Approximate values from a learned model for real and hypothetical materials (not simulated directly)

formula & space group & system & theory & remark & result \\
\hline
TcMnZr6N8 & I-43m & - & ML-DFT (PBEsol) & - & shear modulus G 134 GPa \\
BeTi4N2(1 3 0) surface & Cmcm & - & an ML model of the study of adsorption in HSE06 (starting from r²SCAN's structures) & - & E_ad of Cl using HSE06 -2.83 eV \\
Sn2MnLa4SrO13(11-20) surface & P63/mmc & from the bulk band edges & ML-HSE06 hybrid DFT & - & E_vac − E_VBM 5.56 eV \\
SrAg5 & P6/mmm & - & ML-r2SCAN meta-GGA & - & shear modulus G 24.4 GPa \\
amorphous Si0.44Ga0.3La0.26O1.546N0.116 & - & - & ML-r2SCAN meta-GGA & a learned potential made the glass & formation energy per atom -2.86 eV/atom \\
amorphous SiO2/HfO2 with an oxide layer of Rb & - & - & ML-r2SCAN meta-GGA & a learned potential made the glass; this method failed a lab check; the HfO2 is largely crystalline & ΔV_th -2.192 V \\
interface of KxAg1−xNbO3 (x = 0.5) with lead titanate (substrate: LSAT(001)) & - & - & an ML model of a dielectric-dependent hybrid+SOC & this method failed a lab check & valence band offset (K0.5Ag0.5NbO3 relative to PbTiO3) -0.60 eV \\
interface of lanthanum yttrium oxide with lead titanate (substrate: LaLu0.75Y0.25O3(001)) & - & - & an ML model of a dielectric-dependent hybrid+SOC & this method failed a lab check & conduction band offset (PbTiO3 relative to LaYO3) -3.51 eV \\
3C-SiC (001)–platinum ditelluride interface & - & - & ML-r2SCAN meta-GGA & - & γ_int 1.45 J/m2 \\
monoclinic zirconium tetrafluoride & - & - & ML-r²SCAN+rVV10 & - & valence-band hole effective mass 5.5 m_e \\
cadmium telluride (110)–palladium monosilicide interface & - & - & ML-r2SCAN meta-GGA & - & γ_int 0.69 J/m2 \\
amorphous Fe56B26C11Ti7 & - & - & ML-r2SCAN meta-GGA & a learned potential made the glass; the modulus is about 15% above a fully relaxed glass's & Young's modulus 206 GPa \\
interface of AlxGa1−xP (x = 0.5625) with In0.375Al0.125Ga0.5As0.5625P0.4375 (substrate: GaAs(001)) & - & - & ML-HSE06+SOC & this method failed a lab check & valence band offset (Al0.5625Ga0.4375P relative to In0.375Al0.125Ga0.5As0.5625P0.4375) -0.45 eV \\
Bi2Ba2O7 & I4122 & - & ML-DFT (PBEsol) & - & B_0 90 GPa \\
Nb4InLa2Se3 & P-4m2 & - & ML-r2SCAN meta-GGA & - & plasma frequency ω_p 2.82 eV \\
interface of yttrium indium oxide with silver niobate (substrate: LaGa0.75Sc0.25O3(001)) & - & - & an ML model of a dielectric-dependent hybrid+SOC & this method failed a lab check & conduction band offset (AgNbO3 relative to YInO3) -2.07 eV \\
RbSbUTe3 & C2/m & - & ML-HSE06 hybrid DFT & - & predicted VBM–CBM gap 1.13 eV \\
MnHoPS & C2/m & - & ML-r²SCAN+rVV10 & - & ΔH_f -1.53 eV/atom \\
niobium disulfide/single-layer zirconium triselenide junction & - & - & ML-r²SCAN+rVV10 with HSE06 band edges & this method failed a lab check & electron injection barrier 1.13 eV \\
MgAu7P2 & C222 & - & ML-r2SCAN meta-GGA & - & plasma frequency ω_p 4.18 eV \\
gadolinia(1 1 1) surface & Ia-3 & from the bulk band edges & ML-HSE06 hybrid DFT & - & E_vac − E_VBM 6.59 eV \\
amorphous As20Ga20Ge11S49 & - & - & ML-r²SCAN+rVV10 & a learned potential made the glass & Young's modulus 34.0 GPa \\
Al3Ni8Ge2 & P4/mmm & - & ML-r2SCAN meta-GGA & - & mean linear CTE at room temperature 12.0 ×10⁻⁶ K⁻¹ \\
solid solution of nickel in titanium at a temperature of 450 K & - & - & ML-r2SCAN meta-GGA & - & free energy change per solute atom on segregation from the bulk to grain boundaries -0.63 eV \\